Machine-learning estimates, not calculations

alpha-quartz SiO$_2$, C–C defect pair (C$_{Si}$–C$_{i}$) by surrogate HSE06 -> binding energy (isolated defects minus complex) for C$_{Si}^{0}$ + C$_{i}^{1-}$ → (C$_{Si}$-C$_{i}$)$^{1-}$ 2.03 eV
monoclinic HfO2 (P21/c), As on O's site next to Lu on Hf's site by ML-HSE06 -> binding energy (isolated defects minus complex) for E$_F$ at the CBM -0.22 eV